Surrogate-model predictions for known or invented materials:

We ran ML-r²SCAN+rVV10 on the Zr-terminated ZrB2(0001) (aluminium diboride structure)/Ir(111) interface (remark: this method failed a lab check) and found that its work of separation is 6.09 J/m2. When the C-terminated MoC(0001) (tungsten carbide structure)/Ni(111) interface is calculated with ML-r²SCAN+rVV10 (remark: this method failed a lab check), the work of separation is 5.95 J/m2. When Sn(100) on La2SiO5(100) (X1 oxyorthosilicate structure) is calculated with ML-r²SCAN+rVV10 (remark: this method failed a lab check), the work of separation is 0.70 J/m2. We ran ML-r²SCAN+rVV10 on the Ca-terminated CaSnO3(010) (orthorhombic perovskite structure)/NiAl(110) interface (remark: this method failed a lab check) and found that its work of separation is 1.15 J/m2. We ran ML-r²SCAN+rVV10 on the SrMoO4(112) (scheelite structure)/Al(001) interface (remark: this method failed a lab check) and found that its work of separation is 0.77 J/m2. We ran ML-r²SCAN+rVV10 on the ScN(001) (rock salt structure)/Cr(110) interface (remark: this method failed a lab check) and found that its work of separation is 1.93 J/m2. When the BaSO4(100) (baryte structure)/TiAl(101) interface is calculated with ML-r²SCAN+rVV10 (remark: this method failed a lab check), the work of separation is 0.69 J/m2. We ran ML-r²SCAN+rVV10 on the Ta2O5(100) (B-type pentoxide structure)/RuAl(110) interface (remark: this method failed a lab check) and found that its work of separation is 1.32 J/m2.